Neural-network predictions for materials that may not exist.

ML-r2SCAN+rVV10 predicts that the cubic Cs₈PdI₆ (221) surface [Pm3̄m, No. 221] has a surface energy of 0.20 J/m2.
ML-DFT-r2SCAN gives C in Ru at 750 K a free energy of solute segregation to grain boundaries of -1.05 eV.
an ML model of a dielectric-dependent hybrid + SOC predicts that the β-Al₀.₂₅Ga₁.₇₅O₃/β-Al₀.₇₅In₀.₅Ga₀.₇₅O₃ heterojunction, pseudomorphic on β-In₀.₂₅Ga₁.₇₅O₃(2̄01) (remark: this method failed a lab check) has a conduction band lineup (second layer measured from the first layer) of 0.16 eV.
ML-DFT-r2SCAN gives a neutral N vacancy in Te3MgN [Cmcm] (N-rich) a formation energy E_f of 1.01 eV.
ML-PBE0 gives Ca3HfTi2Si3O15 [C2/c] an electronic contribution to the dielectric constant of 3.51.
ML-BEEF-vdW, on RPBE's structures gives the hexagonal Pd₂Ta₉S₆ (101̄0) surface [P6̄2m, No. 189] an adsorption energy ΔE_H calculated with the BEEF-vdW functional of -0.89 eV.
ML-r2SCAN+rVV10 predicts that trigonal AlCO₂N [P3, No. 143] has an electron effective mass of 2.10 m₀.
ML-r2SCAN+rVV10 predicts that a Nb(110) coating on MoSi₂(101) (remark: this method failed a lab check) has an ideal work of separation (W_sep) of 4.39 J/m2.
ML-r2SCAN+rVV10 predicts that triclinic Fr₂NbPdBr₆Cl₂ [P1̄, No. 2] has an electron effective mass of 3.6 m₀.
ML-r2SCAN+U gives CaNi4O6 [Cmcm] a plasma frequency of 1.53 eV.
ML-r2SCAN+rVV10 predicts that glassy BAlON (39.4 at.% B, 6.4 at.% Al, 24.9 at.% O and 29.2 at.% N) (remark: a learned potential made the glass) has a density of 2.23 g/cm^3.
an ML model of a learned potential predicts that amorphous Si71Al29 oxynitride with 36% N has a density of 2.71 g/cm^3.